{"compound": "MoReSe3Cl", "space_group": "P-1", "method": "ML-r2SCAN+rVV10", "ΔE_f [eV per atom]": -0.7}
{"compound": "Sb2Se3(100) [Pnma]/Na2PtO2(001) [Immm] junction", "method": "ML-r2SCAN+rVV10 with HSE06 band edges", "ΔE_v (film relative to the substrate) [eV]": -0.6}
{"compound": "KTiOF3", "space_group": "Ama2", "method": "ML-DFT-r2SCAN", "electron band mass [mₑ]": 6}
{"compound": "KSb", "space_group": "P21/c", "system": "point defect S_Sb", "method": "ML-DFT-HSE06", "remark": "further charges may be stable", "charge-state transition level (1−/0) referenced to the VBM [eV]": 0.8}